Surrogate-model predictions for materials that may not exist (not first-principles results).

With ML-r2SCAN meta-GGA, we obtain for Sr₆Mg₁₄Ge₁₇Mo₂N₄₀ (space group C2) a high-frequency dielectric constant ε_∞ (r2SCAN) of 5.18.
Calculations on the (110) surface of MgRhZn2 (space group I4/mmm) with ML-RPBE yield a RPBE-calculated hydrogen adsorption energy ΔE_H* of -0.24 eV.
Calculations on amorphous La78Y17Mo5 oxide with ML-r2SCAN meta-GGA (remark: a learned potential made the glass) yield a ΔE_form of -3.26 eV per atom.
Calculations on Ba₄SrMoIr₂W₂ (space group R-3m) with ML-r2SCAN meta-GGA yield a modulus of rigidity (G) of 10.0 GPa.
With ML-r2SCAN meta-GGA, we obtain for Ti₄CuPbC₂ (space group P-6m2) a plasma frequency ω_p of 3.38 eV.
With ML-r²SCAN+rVV10, we obtain for two-layer OsCdSO₆ (remark: this method failed a lab check) an ideal work of separation of 0.408 J/m2.
Calculations on a-SiC₀.₁₆₇N₀.₆₈₅ (ρ = 2.938 g/cm³) with ML-r²SCAN+rVV10 (remark: a learned potential made the glass) yield a per-atom formation energy of -0.56 eV per atom.
With ML-r2SCAN meta-GGA, we obtain for the (110) surface of Al2IrO5 (space group C2/c) a work function of 5.88 eV.
Calculations on B₁₃C₂ (01-12)/ScNiSb (110) with ML-r²SCAN+rVV10 (remark: this method failed a lab check) yield a work of separation W_sep of 2.82 J/m2.
With ML-r²SCAN+rVV10, we obtain for K₂Te (111)/Pd₃S (001) (remark: this method failed a lab check) a work of separation W_sep of 1.20 J/m2.
With ML-r²SCAN+rVV10 with HSE06 band edges, we obtain for 1L-MoTe₂ contacted by VS₂ (remark: this method failed a lab check) an electron Schottky barrier of 1.30 eV.
Calculations on 1L-ZrS₂ contacted by HfSiS with ML-r²SCAN+rVV10 yield an unrelaxed work of adhesion of 0.27 J/m2.